Surrogate-model predictions

At the ML-r²SCAN+rVV10 level, cubic HoMg (100) on top of tetragonal V$_{8}$N (110) shows a work of separation of 3.2 J/m².
According to ML-r²SCAN+rVV10, orthorhombic Ta$_{3}$S$_{2}$ (010) on top of tetragonal TiH$_{2}$ (112) has a work of separation of 1.4 J/m².
At the ML-r²SCAN+rVV10 level, cubic ErMg (100) on top of orthorhombic SrNb$_{6}$O$_{16}$ (010) (remark: this method failed a lab check: work of separation) shows a work of separation of 4.2 J/m².
At the ML-r²SCAN+rVV10 level, Fm-3m Co2MnSi(110) on Im-3m Nb(100) shows a work of separation of 4.1 J/m².
At the ML-r²SCAN+rVV10 level, cubic SrPd$_{2}$ (111) on top of cubic SrF$_{2}$ (111) (remark: this method failed a lab check: work of separation) shows a work of separation of 0.5 J/m².
According to ML-r²SCAN+rVV10, Fm-3m Au(100) on Fm-3m NaI(110) (remark: this method failed a lab check: work of separation) has a work of separation of 0.6 J/m².
At the ML-r²SCAN+rVV10 level, orthorhombic Ca$_{2}$GeO$_{4}$ (010) on top of tetragonal SrTiN$_{2}$ (001) shows a work of separation of 1 J/m².
According to ML-r²SCAN+rVV10, monoclinic Nb$_{2}$O$_{5}$ (100) on top of orthorhombic YScO$_{3}$ (110) has a work of separation of 2 J/m².
At the ML-r²SCAN+rVV10 level, the Hf-terminated SrHfO$_{3}$ (101)–Cu (111) interface (remark: this method failed a lab check: a work of adhesion's change between two substrates) shows a work of separation of 1.3 J/m².
According to ML-r²SCAN+rVV10, P3121 GaAsO4(0001) on R3m MoS2(0001) has a work of separation of 0.4 J/m².
According to ML-r²SCAN+rVV10, hexagonal Pm (0001) on top of W (111) (Im$\bar{3}$m) has a work of separation of 3.5 J/m².
According to ML-r²SCAN+rVV10, cubic Mo$_{3}$Ga (100) on top of cubic PrMg (100) has a work of separation of 3.1 J/m².
At the ML-r²SCAN+rVV10 level, tetragonal IrO$_{2}$ (100) on top of tetragonal Hf$_{3}$Te$_{2}$ (001) shows a work of separation of 0.5 J/m².
At the ML-r²SCAN+rVV10 level, cubic LaS (100) on top of rhombohedral LaCuO$_{2}$ (01$\bar{1}$2) (remark: this method failed a lab check: work of separation) shows a work of separation of 0.9 J/m².
According to ML-r²SCAN+rVV10, tetragonal Ti$_{5}$Se$_{4}$ (100) on top of W (110) (Im$\bar{3}$m) has a work of separation of 2.1 J/m².
According to ML-r²SCAN+rVV10, trigonal TiTe$_{2}$ (0001) on top of orthorhombic TaNi$_{3}$ (100) has a work of separation of 1.7 J/m².